# Predictions of a model fitted to DFT (not first-principles results)

Tl2WO6 in P321 by ML-r2SCAN → electronic permittivity by r2SCAN 6.34
a-SiO2/a-HfO2 heterostructure with a ternary oxide interlayer of 75 cation% B and 25 cation% Pr by ML-r2SCAN (remark: a learned potential made the glass; this method failed a lab check; the HfO2 is largely crystalline) → threshold shift -0.330 V
SnGeAs2 in I-42d by ML-HSE06 → predicted band gap 0.08 eV
LiSc2Pt2 in P4/mbm, (3 1 0)-oriented surface by ML-RPBE → adsorption energy of O by RPBE -2.36 eV